Estimates, from a fitted model

# ML-estimated characteristic Debye temperature [K]
Ga0.9866Ta0.4934Nb0.5Cr0.02S0.2O3.8: 459
LuPtCu4 intermetallic: 272
La0.94Y0.06Cu0.97Sb2 (lanthanum yttrium copper antimonide): 231
SrSi13 (strontium silicide): 515